Values estimated by a neural network for possibly hypothetical materials (not calculations):

Compound; Symmetry; System; Theory; Remark; Result
MgCdSe2; P-4m2; -; ML-r2SCAN+rVV10; -; estimated energy gap 2.05 eV
N in hcp Co at 500 K; -; -; ML-DFT (r2SCAN); -; Gibbs free energy of grain boundary segregation -0.55 eV
melt-quenched amorphous Si₀.₅₉Sr₀.₄₁O₁.₀₉₈N₀.₃₂₈; -; -; ML-hybrid DFT (HSE06); a learned potential made the glass; estimated energy gap including band tails 4.22 eV
Hf₆V₃Fe₂N₁₁; No. 148; (0001) face; ML-DFT (r2SCAN); -; work function Φ 3.80 eV
a-SiO₂/(C,Ta)O_x/a-HfO₂ (C:Ta = 50:50 in the interlayer); -; -; ML-DFT (r2SCAN); "a learned potential made the glass; this method failed a lab check; the HfO2 is largely crystalline"; V_th shift -0.405 V
monolayer phosphorene on an Ir(111) electrode; -; -; ML-r2SCAN+rVV10; -; work of separation without relaxation 3.42 J/m²
CaScPS; No. 160; -; ML-r2SCAN+rVV10; -; effective hole mass 0.49 m_e
HoRh₂Si₂; No. 139; -; ML-r2SCAN+rVV10; 4f levels left out; estimated energy gap 0.00 eV
PdCoO2 on Si(111), with segregated B; -; -; ML-r2SCAN with HSE06 band edges; this method failed a lab check; n-type Schottky barrier 0.40 eV
Sr2MoC2; P42/mnm; -; ML-DFT (r2SCAN); -; resistivity ρ at 300 K 79 μΩ·cm
YTi₁₀Mn₂N₁₄; No. 159; (101̄0) face; ML-DFT (r2SCAN); -; γ_surf 1.82 J/m²
Ba₈Au₃Zn; No. 100; -; ML-DFT (r2SCAN); -; elastic shear modulus 8.0 GPa